Estimates, from a fitted model

BBaCl₃GeH₃N displays an ML-estimated electron affinity χ of 2.98 eV.
One useful number: BiO₆RbTi₂ has an ML-estimated bandgap of 3.54 eV.